ML-HSE06 gives lanthanum bromide (LaBr3) [Cmcm] an optical permittivity ε_opt of 4.07. ML-r2SCAN and r2SCAN+rVV10 predicts that Ge2SiTe4 [P2_1/c] has an optical permittivity ε_opt of 11.9. ML-r2SCAN gives Zn3(AsO4)(BiO3) [Pna21] a r2SCAN electronic dielectric constant of 4.10. ML-r2SCAN and HSE06 gives Ba2CuTeO6 [I4/mmm] an optical permittivity ε_opt of 4.25. ML-r2SCAN predicts that Mg15Te4S11 [R32] has a r2SCAN electronic dielectric constant of 5.26. ML-r2SCAN and HSE06 predicts that Eu2H3F [P-3m1] has an optical permittivity ε_opt of 4.95. ML-r2SCAN predicts that Sr2ScSe3F [P4/nmm] has an optical permittivity ε_opt of 5.44. ML-HSE06 gives Sc2GaN3 [Imm2] an optical permittivity ε_opt of 6.60. ML-r2SCAN predicts that Ag5NbO5 [C2/c] has an optical permittivity ε_opt of 6.52. ML-r2SCAN predicts that Li16Ca3Ti4O19 [P3m1] has an optical permittivity ε_opt of 3.38. ML-r2SCAN gives Sr5VAg3O8 [P2_12_12_1] an optical permittivity ε_opt of 4.66. ML-HSE06 predicts that Zn4Se5 [C2] has an optical permittivity ε_opt of 6.45. ML-r2SCAN gives MgZn7Sn16O40 [Fmm2] a r2SCAN electronic dielectric constant of 4.06. ML-r2SCAN predicts that InSbMoF9 [R-3] has a r2SCAN electronic dielectric constant of 2.66. ML-HSE06 predicts that KAgGaF6 [C2] has an optical permittivity ε_opt of 2.16. ML-r2SCAN gives Li5NIBr [Amm2] a r2SCAN electronic dielectric constant of 3.80.